Estimates, from a fitted model

ML-estimated lattice constant a [nm]
Li₂Ni [No. 191]: 0.398
NiGeSe [P213]: 0.566
NaLi₂AlF₆ [No. 225]: 0.82
CuI3S2 [I41/amd]: 0.82
ZrCo3 [Pm-3m]: 0.371
Sr₀.₁₃Ca₀.₈₇Fe₂As₂ [No. 139]: 0.392
Ta₂SnC [No. 194]: 0.324